Surrogate-model predictions for known or invented materials (not first-principles results)

When Be5O3Se2 (P-42m) is calculated with ML-r2SCAN+rVV10, the formation enthalpy is -2.05 eV/atom.